ML estimates for real and hypothetical materials (not simulated directly).

At the ML-DFT (r2SCAN) level, Na2Li6Si3GeTe12 in Pm (temperature: 300) shows a mean lattice thermal conductivity with one isotope of each element at 300 K by the Boltzmann equation in r2SCAN of 0.49 W/(m K).
According to ML-RPBE, the (01-11) surface of Ca11Fe2O14 in P-3m1 has an adsorption energy of S by RPBE of -0.51 eV.
According to ML-DFT (r2SCAN), the amorphous SiO2/HfO2 interface modified by an oxide layer of 75 at.% P and 25 at.% Ti on a cation basis (remark: a learned potential made the glass; this method failed a lab check; the HfO2 is largely crystalline) has a threshold shift of -0.424 V.
At the ML-DFT (r2SCAN) level, hexagonal BaO in P6_3mc (300 K) shows an isotopically pure lattice thermal conductivity of 9.7 W/(m K).
At the ML-hybrid DFT (HSE06) level, ZnMoO4 in P2/c shows a predicted band gap of 3.59 eV.
According to ML-r²SCAN+rVV10 with HSE06 band edges, Cmcm BaZnOS(110) on F-43m SiGe(110) has a valence offset (film less substrate) of -1.60 eV.
According to ML-HSE06+SOC, Ga0.5Al0.5P/Ga0.6875Al0.3125As, coherently strained to (110)-oriented Ge (remark: this method failed a lab check) has a hole barrier from the first layer into the second of -0.47 eV.
According to ML-DFT (r2SCAN), a-SiO2 with a Pb3Sc metal gate (remark: a learned potential made the glass; this method failed a lab check) has an effective work function of 3.91 eV.
At the ML-r²SCAN+rVV10 level, monoclinic Ba3Sn2Sb4 in C2/c shows a bulk modulus of 30.8 GPa.
According to ML-hybrid DFT (HSE06), cubic MnZr4Te9 in Pa-3 has a predicted band gap of 0.33 eV.
According to ML-DFT (r2SCAN), monoclinic Na2Ca2Se3 in C2/c has an electronic permittivity by r2SCAN of 4.37.
At the ML-r²SCAN+rVV10 level, a-As3Ge30Se15Te52 (remark: a learned potential made the glass) shows a density of 5.15 g/cm³.
At the ML-DFT (r2SCAN) level, Zr3OsPd3Ru in P63/mcm shows a shear modulus of 58 GPa.
At the ML-DFT (r2SCAN) level, tetragonal Ca2Al(SeO4)2ClF2·4H2O in I4/m (remark: without LO-TO splitting) shows a highest zone-center phonon frequency of 3770 cm⁻¹.
At the ML-r²SCAN with HSE06 band edges level, a Si_Zn center in tetragonal Ag2ZnSiSe4 in I-42m (remark: further charges may be stable) shows a transition level above valence band (0/-1) of 1.54 eV.
According to ML-RPBE, a (0001) slab of hexagonal FeSn in P6/mmm has an adsorption energy of C by RPBE of 2.04 eV.
According to ML-hybrid DFT (HSE06), hexagonal Sr2EuZn4Si4Au2 in P-62m has a predicted band gap of 0.00 eV.
According to ML-hybrid DFT (HSE06), As vacancy in ZnAsSe in C2/m (remark: further charges may be stable) has a transition level above valence band (+1/0) of 0.24 eV.
At the ML-r²SCAN+rVV10 level, monoclinic Sr6N2O3 in Cm shows a hole mass of 3.8 m_e.
At the ML-r²SCAN+rVV10 level, a-Mg0.45Sn0.33Si0.22O1.55 (remark: a learned potential made the glass) shows a Young's modulus of 116 GPa.
At the ML-r²SCAN+rVV10 with HSE06 band edges level, Os(0001) on top of BaF2(111) shows an electron barrier of 3.66 eV.
According to ML-DFT (r2SCAN), tetragonal Y8InSe4 in I4/m has a shear modulus of 32.8 GPa.
At the ML-DFT (r2SCAN) level, monoclinic Pt2SnSb3 in Pm shows a shear modulus of 51 GPa.
According to ML-DFT (r2SCAN), a (100) slab of orthorhombic NbPdAs in Pnma has a work function of 4.12 eV.
At the ML-DFT (r2SCAN) level, the Co host with Be solute at T = 400 K shows a free energy of segregation to grain boundaries of -0.34 eV.
At the ML-DFT (r2SCAN) level, amorphous SiO2/HfO2 with an oxide layer of 75% Ho and 25% Pr (remark: a learned potential made the glass; this method failed a lab check; the HfO2 is largely crystalline) shows a threshold shift of -0.417 V.
At the ML-DD-RSH-CAM level, a S_Cd center in monoclinic CdZn2S3 in Cc (remark: further charges may be stable) shows a transition level above valence band (0/-1) of 2.34 eV.
According to ML-r²SCANh, rhombohedral TiGeO3 in R-3 has a predicted band gap of 1.95 eV.
According to ML-r²SCAN with HSE06's shift, a-La0.5Si0.42Mg0.08O1.67 (remark: a learned potential made the glass; this method failed a lab check) has a predicted Tauc gap of 6.11 eV.
According to ML-r²SCAN+rVV10, a-Ge19Mg20Se5Te56 (remark: a learned potential made the glass) has a Young's modulus of 27.0 GPa.
At the ML-DFT (r2SCAN) level, monoclinic OsMnSiP7 in Pc shows an electronic permittivity by r2SCAN of 18.1.
At the ML-r²SCAN with HSE06's shift level, amorphous Si68Y32 oxynitride with 50% N (remark: a learned potential made the glass; this method failed a lab check) shows a predicted Tauc gap of 4.55 eV.